These calculated values have been blurred a little, so none is exact

{"compound": "monoclinic hafnium dioxide", "system": "Sc–Li complex (Sc_Hf–Li_i)", "method": "approximate HSE06", "pair binding energy for Sc_Hf′ + Li_i^{•} -> (Sc_Hf-Li_i)^{×} (isolated defects minus complex) [eV]": 0.66}
{"compound": "rutile germanium oxide", "space_group": "P42/mnm", "system": "F–vacancy complex (F_O–V_Ge)", "method": "approximate HSE06", "remark": "F_O–v_Ge can rearrange into a lower defect; v_Ge(-4) may not be converged; v_Ge can rearrange into a lower defect", "pair binding energy for Fermi energy at the conduction band edge (isolated defects minus complex) [eV]": 2.4}
{"compound": "C-type yttrium(III) oxide", "system": "Al–F complex (Al_Y–F_O)", "method": "approximate HSE06", "pair binding energy for Al_Y^{×} + F_O^{×} -> (Al_Y-F_O)^{×} (isolated defects minus complex) [eV]": 0.74}
{"compound": "monoclinic zirconium oxide", "space_group": "P21/c", "system": "Hf–Ta complex (Hf_Zr–Ta_Zr)", "method": "approximate HSE06", "pair binding energy for Hf_Zr^{×} + Ta_Zr^{•} -> (Hf_Zr-Ta_Zr)^{•} (isolated defects minus complex) [eV]": 0.11}